Formula & Symmetry & Method & Resistivity times mean free path along best axis [×10⁻¹⁶ Ω m²] \\
\hline
LuThTa3Si4 & P21/c & ML-r2SCAN & 25.7 \\
rhombohedral La$_5$NiSb$_4$ & R$\bar{3}$m, #166 & ML-r2SCAN+rVV10 & 40.0 \\
orthorhombic MgNiSi & Pnma, #62 & ML-r2SCAN & 10.1 \\
monoclinic Hf$_2$Ni$_3$Mg$_2$ & C2/m, #12 & ML-r2SCAN & 12.5 \\
monoclinic La$_2$PdTe$_2$ & C2/m, #12 & ML-r2SCAN & 242 \\
rhombohedral Zr$_3$TaGa$_8$ & R3m, #160 & ML-r2SCAN & 18.3 \\
tetragonal ordered BaNi$_2$Ge$_{0.5}$Sn$_{1.5}$ & P$\bar{4}$m2, #115 & ML-r2SCAN & 11.1 \\
hexagonal Ga$_2$NiAl$_3$ & P6$_3$/mmc, #194 & ML-r2SCAN & 9.6 \\
La2Pt4Al3As & P-4m2 & ML-r2SCAN & 11.5 \\
hexagonal La$_2$Sc$_4$ZnSb$_3$ & P$\bar{6}$, #174 & ML-r2SCAN & 22.8 \\
trigonal Cr$_3$TaC$_2$Au$_2$ & P3m1, #156 & ML-r2SCAN & 18.6 \\
hexagonal Y$_4$Cd$_3$PdAu & P$\bar{6}$2m, #189 & ML-r2SCAN & 11.7 \\
Ti5Ir3 & P4/mmm & ML-r2SCAN & 11.4 \\
CaAg3ZnAl & Cmcm & ML-r2SCAN & 11.8 \\
triclinic CaLa$_3$C & P1, #1 & ML-r2SCAN & 37.8 \\
Y6TaCu5Rh3F & R-3m & ML-r2SCAN & 17.5 \\
tetragonal VFeCoRh & I$\bar{4}$m2, #119 & ML-r2SCAN & 8.3 \\
Y2RuIrGa & Imm2 & ML-r2SCAN & 11.7 \\
orthorhombic Sc$_3$Rh$_4$Sn$_4$ & Immm, #71 & ML-r2SCAN & 13.0 \\
orthorhombic Y$_2$Ir$_5$B$_4$ & Fmmm, #69 & ML-r2SCAN & 16.5 \\
orthorhombic LaCu$_4$Ga$_2$ & Cmmm, #65 & ML-r2SCAN & 9.9 \\
Mg3MnAu6 & P21/m & ML-r2SCAN & 13.3 \\
rhombohedral TiPd$_{12}$In$_3$ & R$\bar{3}$m, #166 & ML-r2SCAN & 15.4 \\
orthorhombic ordered Ba$_{0.5}$Ca$_{0.5}$Si$_2$ & Pbam, #55 & ML-r2SCAN & 24.1 \\